Machine-learning estimates, not calculations

{"formula": "4H-SiC", "case": "Cl on the C site next to an extra, interstitial Na atom", "xc": "ML-HSE06", "binding energy for E_F pinned at mid-gap [eV]": -0.72}
{"formula": "monoclinic ZrO2", "case": "Al on Zr's site next to Re on Zr's site", "xc": "surrogate HSE06", "binding energy, neutral complex from neutral partners [eV]": 3.12}